Rough figures, taken from calculations and perturbed at random.

According to approximate PBE0, the complex binding energy for (O_i-O_i)[+2] from O_i[+1] + O_i[+1] (energy cost of separating the pair) for the O-O pair (O_i–O_i) in GaInO4Zn (P2/m, monoclinic, modeled as an ordered alloy) equals about -0.01 eV.
Method: approximate r2SCAN+rVV10 with HSE06 band edges; property: ΔEc (ZrSSe relative to Mo0.25W0.75Se2); structure: a bilayer with ZrSSe on top of MoxW1−xSe2 (x = 0.25); value: -1.21 eV.
The predicted charge-state transition level (-1/0) referenced to the VBM for the N-N pair (NO–NO) in cuprite Cu2O, using approximate HSE06 hybrid DFT, is 0.80 eV.
Estimated lowest energy found relative to the nearest-neighbour configuration for defects 4.24 Å apart in charge state -1 for the F-vacancy pair (FO–VSn) in alpha-OSn (approximate r2SCAN meta-GGA): 0.4 eV.
Approximate HSE06 hybrid DFT puts the segregation energy from bulk Si0.25Ge0.75 for B in place of Ge or Si at the interface of Ge on Si0.25Ge0.75(001) (1.59×10¹⁴ per cm²) (remark: the alloy is an ordered stand-in) at -0.07 eV.
For a system consisting of the Li2S(110)/ZnSnAs2(110) interface, the approximate r2SCAN+rVV10 with HSE06 band edges ΔEc (Li2S relative to ZnSnAs2) is about 1.2 eV.
In approximate r2SCAN meta-GGA, the complex binding energy for (Y_Al-Y_Al)[+1] from Y_Al[0] + Y_Al[+1] (energy cost of separating the pair) associated with the Y-Y pair (YAl–YAl) in wurtzite AlN is 0.0 eV.
With the approximate dielectric-dependent hybrid + spin-orbit coupling functional, the ΔEv (KNbO3 relative to AgTaO3) for KNbO3/AgTaO3 on AgTaO3(001) works out to -0.4 eV.
[approximate r2SCAN+rVV10 with HSE06 band edges] The φBn for TiAl(001) deposited on RuSe2(100) (remark: this method failed a lab check: a barrier's change between two metals on one substrate) is about 0.1 eV.
Here the highest solute-jump saddle-point energy Esp for diffusion of the Ti_Hf-v_Hf complex in HfO2 (P2_1/c, monoclinic, monoclinic, charge state -4) is given by approximate r2SCAN meta-GGA as about 2.79 eV.
Based on approximate r2SCAN meta-GGA, the Arrhenius activation energy for diffusion for Cr migration by the vacancy mechanism in Mo (Im-3m, bcc, on Mo's site, paired with a vacancy of Mo) is estimated at about 4.75 eV.
[approximate r2SCAN with HSE06 band edges] The φBn for the Ni/c-BN(001) metal-semiconductor junction (remark: this method failed its lab check) is about 3.78 eV.
For manganese substituted for aluminum or gallium at the interface between AlAs and the GaAs(001) substrate (1.56×10¹⁴/cm²), the segregation energy from bulk AlAs at the approximate HSE06 hybrid DFT level of theory is about 0.04 eV.
With approximate PBE0, the charge-state transition level (+1/+2) referenced to the VBM for Ca on Al's site next to a vacancy of O in alpha-Al2O3 (R-3c) is 1.19 eV.
In approximate r2SCAN meta-GGA, the segregation energy from bulk GaAs associated with Se substituting for As at the Al0.5Ga0.5As/GaAs(001) heterointerface (1.56×10¹⁴/cm²) is about 0.0 eV.
Approximate r2SCAN+rVV10 with HSE06 band edges puts the ΔEv (Li2CN2 relative to Si2N2O) for the Li2CN2(101)/Si2N2O(110) interface at 1.03 eV.
